Learned estimates of DFT results for possibly hypothetical materials (not calculations)

We ran ML-r2SCAN on a-Al2O3-SrO-ZrO2 (molar ratio 42.9:48.6:8.6) (remark: a learned potential made the glass) and found that its DC dielectric constant is 10.5.
We ran ML-r2SCAN on a-Al2O3-ZrO2-HfO2 (molar ratio 35.1:35.1:29.7) (remark: a learned potential made the glass) and found that its DC dielectric constant is 14.9.
When a-Ta2O5-Al2O3-HfO2 (molar ratio 46.6:25.9:27.6) is calculated with ML-r2SCAN (remark: a learned potential made the glass), the DC dielectric constant is 14.7.
We ran ML-r2SCAN on amorphous C90B10 oxynitride with 17% N (remark: a learned potential made the glass) and found that its DC dielectric constant is 5.67.
We ran ML-r2SCAN on a-S41Se33Ge26 (remark: a learned potential made the glass) and found that its DC dielectric constant is 6.31.
We ran ML-r2SCAN on a-Bi2O3-TeO2-ZnO-Al2O3 (molar ratio 24.1:33.1:29:13.8) (remark: a learned potential made the glass) and found that its DC dielectric constant is 18.2.
We ran ML-r2SCAN on amorphous Nb51Ti25Zr24 oxide (remark: a learned potential made the glass) and found that its DC dielectric constant is 24.9.
We ran ML-r2SCAN on amorphous In42Mg34Ga24 oxide (remark: a learned potential made the glass) and found that its DC dielectric constant is 13.2.
When amorphous Zr61Si29Hf10 oxynitride with 30% N is calculated with ML-r2SCAN (remark: a learned potential made the glass), the DC dielectric constant is 19.6.
We ran ML-r2SCAN on a-HfO2-SiO2-WO3-TiO2 (molar ratio 45:23:20:12) (remark: a learned potential made the glass) and found that its DC dielectric constant is 11.9.
When amorphous Fe56B24Na20 oxide is calculated with ML-r2SCAN (remark: a learned potential made the glass), the DC dielectric constant is 9.8.
When a-TiO2-P2O5-La2O3 (molar ratio 56.1:22.3:21.6) is calculated with ML-r2SCAN (remark: a learned potential made the glass), the DC dielectric constant is 17.1.
We ran ML-r2SCAN on a-Ge0.64Hf0.29B0.07O1.74N0.15 (remark: a learned potential made the glass) and found that its DC dielectric constant is 10.0.
When a-SiO2-SnO2-HfO2 (15 mol% SnO2 and 14 mol% HfO2, balance SiO2) is calculated with ML-r2SCAN (remark: a learned potential made the glass), the DC dielectric constant is 5.99.
When a-Si50N42Au8 (2.603 g/cm3) is calculated with ML-r2SCAN (remark: a learned potential made the glass), the DC dielectric constant is 11.1.
We ran ML-r2SCAN on amorphous Zn66In13Sn11Si10 oxide (remark: a learned potential made the glass) and found that its DC dielectric constant is 12.8.
We ran ML-r2SCAN on a-As84H16 (2.140 g/cm3) (remark: a learned potential made the glass) and found that its DC dielectric constant is 15.4.
When amorphous Hf40Al36Mg24 oxide is calculated with ML-r2SCAN (remark: a learned potential made the glass), the DC dielectric constant is 13.6.
When a-Se84Ge7Sb7As2 is calculated with ML-r2SCAN (remark: a learned potential made the glass), the DC dielectric constant is 10.4.
When a-SnO2-In2O3-SiO2-ZnO (molar ratio 62.5:13.6:18.2:5.7) is calculated with ML-r2SCAN (remark: a learned potential made the glass), the DC dielectric constant is 13.2.
When a-Si69I31 (2.053 g/cm3) is calculated with ML-r2SCAN (remark: a learned potential made the glass), the DC dielectric constant is 12.8.
When a-SiO2-MgO-Y2O3-B2O3 (molar ratio 56.7:32.2:8.9:2.2) is calculated with ML-r2SCAN (remark: a learned potential made the glass), the DC dielectric constant is 7.8.
We ran ML-r2SCAN on amorphous Si83Al14Mo3 oxynitride with 6% N (remark: a learned potential made the glass) and found that its DC dielectric constant is 4.47.
We ran ML-r2SCAN on amorphous W38Mo38La24 oxide (remark: a learned potential made the glass) and found that its DC dielectric constant is 11.8.
We ran ML-r2SCAN on a-Hf0.66Al0.18Ti0.16O1.27N0.42 (remark: a learned potential made the glass) and found that its DC dielectric constant is 21.3.
When a-BaO-HfO2-SiO2-ZrO2 (molar ratio 51:43:4:2) is calculated with ML-r2SCAN (remark: a learned potential made the glass), the DC dielectric constant is 15.0.
We ran ML-r2SCAN on a-Ga0.41In0.34Zn0.25O1.375 (remark: a learned potential made the glass) and found that its DC dielectric constant is 13.6.
When amorphous In28Sb14Se41Ga17 is calculated with ML-r2SCAN (remark: a learned potential made the glass), the DC dielectric constant is 24.0.
When a-Si35Se35Ge19S11 is calculated with ML-r2SCAN (remark: a learned potential made the glass), the DC dielectric constant is 10.4.
We ran ML-r2SCAN on a-Si0.93Al0.07O0.62N0.9 (remark: a learned potential made the glass) and found that its DC dielectric constant is 6.94.
We ran ML-r2SCAN on a-In2O3-HfO2-SiO2 (molar ratio 55:32.6:12.4) (remark: a learned potential made the glass) and found that its DC dielectric constant is 16.0.
We ran ML-r2SCAN on amorphous Hf67Al16Y13La4 oxide (remark: a learned potential made the glass) and found that its DC dielectric constant is 18.0.